1. AlGaSr (space group P-6m2): ML-PBEsol phonon-limited resistivity at 300 K 35 μΩ cm
2. Hf24SO3 (space group Pmc21): ML-r2SCAN phonon-limited resistivity at 300 K 116 μΩ cm
3. Rh3TbB2 (space group P6/mmm): ML-r2SCAN phonon-limited resistivity at 300 K 33 μΩ cm
4. ScMgPtZn (space group F-43m): ML-PBEsol phonon-limited resistivity at 300 K 15 μΩ cm